Estimates, from a fitted model

Columns: ML-estimated band gap [eV]; ML-estimated thermal conductivity k [W/m·K]; ML-estimated volume per atom V₀ [Å³]; ML-estimated Young modulus [GPa]
Zr4H19Cs19Hg7N4Se19 is 2.1, 0.435, 26.6, 24
P-421c Mg4In4HfSe12 is 2.0, 1.16, 26.2, 45
Ni0.952Ca0.048O is 3.7, 15.9, 9.28, 230
YInZn2S5 is 2.8, 1.96, 22.0, 70
Na2PdBr4O12 is 2.3, 1.38, 15.29, 32
AlV(ReO4)2 is 0.64, 5.3, 10.24, 280
Li4CoAuO5 is 2.0, 2.86, 9.65, 120
Sb2Se0.55S2.45 is 1.5, 1.03, 24.8, 39
B0.2Al0.8Sb is 1.2, 12.6, 26.5, 80
Li1.04Ag0.96ZnBiS4 is 1.5, 0.74, 22.0, 47
CuPtRhO4 is 0.76, 5.2, 11.08, 120
orthorhombic Ag2GeF4 (Cmcm, No. 63) is 3.5, 0.74, 14.63, 29
Li2SiS3 is 4.2, 4.29, 19.31, 46
IN4SnY3 is 2.0, 3.75, 17.88, 120
Ca20Mo12Cl4F3.15O59.85 is 4.1, 2.00, 14.62, 75
ScGe2Tl3SSe6 is 1.4, 0.410, 27.0, 34
Zn0.9Ni0.1SO4 is 5.4, 2.60, 11.57, 100
EuIr4In2Si4 is 0.31, 3.98, 17.63, 190
Cs2TeH6 is 3.6, 1.40, 22.6, 12
Yb2As4Se9 is 0.9, 0.98, 25.0, 46
BaPr2Cr2O7 is 2.8, 2.69, 12.98, 210
SbTeBr is 1.4, 1.04, 31.8, 29
MgZn2S4 is 2.6, 1.98, 19.71, 74
orthorhombic RbBaPS4 (Pnma, No. 62) is 3.9, 0.92, 28.0, 27